- BaO3Ra2 (P-3m1, #164), Cl dopant on an O site (Cl_O), growth conditions giving the lowest defect formation energy: ML-r2SCAN with HSE06 band edges (remark: further charges may be stable) defect formation energy with E_F halfway between the VBM and CBM -0.24 eV
- amorphous Si44La35Al18Y3 oxide: ML-r2SCAN meta-GGA (remark: a learned potential made the glass) formation energy -3.31 eV atom⁻¹
- As8Ga3InNi21Re7 (P4/mmm, #123): ML-DFT-LDA bulk modulus 190 GPa
- ScPdSb (110) (F-43m)/SnO2 (100) (P4_2/mnm) heterointerface: ML-r2SCAN+rVV10 with HSE06 band edges valence-band edge of ScPdSb above that of SnO2 3.59 eV
- AlFGa2Ni2Pd10 (P4/mmm, #123): ML-r2SCAN meta-GGA formation energy from the elements -0.50 eV atom⁻¹
- Pd2HfSb (P63/mmc): ML-r2SCAN meta-GGA Drude plasma energy ħΩ_p 3.64 eV
- Si0.6875Ge0.3125/Si0.875Sn0.125 on Si0.5625Ge0.4375(110): ML-HSE06 with spin–orbit coupling (remark: this method failed a lab check) conduction-band edge of Si0.875Sn0.125 above that of Si0.6875Ge0.3125 -0.18 eV
- Pd2Sc3Y2 (C2/m, #12), (10-1) face: ML-RPBE RPBE adsorption energy of H -0.87 eV
- MgN2Si (P3m1, #156): ML-HSE06 hybrid DFT estimated band-gap energy 3.70 eV
- melt-quenched amorphous germanium-selenium (10 at.% Ge and 90 at.% Se): ML-r2SCAN meta-GGA (remark: a learned potential made the glass) ε(0) 8.0
- In0.375Ga0.625As0.0625Sb0.9375–In0.625Al0.375As0.5625Sb0.4375 heterointerface on a (001) InSb substrate: ML-HSE06 with spin–orbit coupling (remark: this method failed a lab check) valence-band edge of In0.375Ga0.625As0.0625Sb0.9375 above that of In0.625Al0.375As0.5625Sb0.4375 0.27 eV
- Br6EuMn2 (R-3m, #166): ML-HSE06 hybrid DFT estimated band-gap energy 3.07 eV